Machine-learning estimates, not calculations

Task: estimate the surrogate r2SCAN+rVV10 result for Pnnm Pd2B(010) on I-43d Cu15Si4(100).
Answer: work of separation per unit area 2.91 J/m²

Q: What does surrogate r2SCAN+rVV10 give for Cmcm CrB(010) on Pbam PbZrO3(011) (remark: this method failed a lab check: work of separation)?
A: The work of separation per unit area is 1.67 J/m².

Task: estimate the surrogate r2SCAN+rVV10 result for Ibam Ba2ZnSb2(110) on P2/c YTaO4(010).
Answer: work of separation per unit area 0.45 J/m²

Q: What does surrogate r2SCAN+rVV10 give for P63/mmc Ti3AlC2(0001) on top of I-4 BPO4(100) (remark: this method failed a lab check: work of separation)?
A: The work of separation per unit area is 1.9 J/m².

Q: What does surrogate r2SCAN+rVV10 give for P63/mmc Pr(0001) on top of Im-3m Fe(110)?
A: The work of separation per unit area is 3.17 J/m².

Task: estimate the surrogate r2SCAN+rVV10 result for Cmcm Hf3AlN(021) on top of Fm-3m SrO(100) (remark: this method failed a lab check: work of separation).
Answer: work of separation per unit area 1.15 J/m²

Q: What does surrogate r2SCAN+rVV10 give for P-3m1 La2O3(0001) on top of Cmcm DyCl3(021)?
A: The work of separation per unit area is 0.47 J/m².

Task: estimate the surrogate r2SCAN+rVV10 result for Fm-3m NbN(100) on R-3m RbHoS2(11-20) (remark: this method failed a lab check: work of separation).
Answer: work of separation per unit area 0.83 J/m²

Q: What does surrogate r2SCAN+rVV10 give for P42/mnm MoO2(101) on top of I41/amd Zr9S2(101)?
A: The work of separation per unit area is 3.66 J/m².

Q: What does surrogate r2SCAN+rVV10 give for P63/mmc La(0001) on Pna21 ZnGeN2(100) (remark: this method failed a lab check: work of separation)?
A: The work of separation per unit area is 2.93 J/m².

Task: estimate the surrogate r2SCAN+rVV10 result for P63/mmc Ti3SiC2(0001) on top of I-42d CuAlTe2(103) (remark: this method failed a lab check: work of separation).
Answer: work of separation per unit area 2.83 J/m²

Task: estimate the surrogate r2SCAN+rVV10 result for Fd-3m CoCr2O4(100) on I-4 ZnIn2Se4(001).
Answer: work of separation per unit area 1.32 J/m²

Task: estimate the surrogate r2SCAN+rVV10 result for Immm CsS(010) on Cmc21 Al4CO4(110).
Answer: work of separation per unit area 0.83 J/m²

Task: estimate the surrogate r2SCAN+rVV10 result for Fm-3m CsH(100) on Pnma Cs2S(001).
Answer: work of separation per unit area 0.3 J/m²

Task: estimate the surrogate r2SCAN+rVV10 result for P4/mmm CoPt(001) on top of Cmcm NbB(111).
Answer: work of separation per unit area 4.56 J/m²

Task: estimate the surrogate r2SCAN+rVV10 result for Fm-3m Pt(111) on top of P63/mmc Cd(0001).
Answer: work of separation per unit area 2.93 J/m²